Values estimated by a neural network for possibly hypothetical materials (not first-principles results):

At the ML-r²SCAN level, Ta3WGa4 (Pm) shows a stiffness coefficient c33 of 302 GPa.

According to ML-r²SCAN, Sr3Ca6CdCo2F24 (P2) has a volume per atom of 14.0 Å3/atom.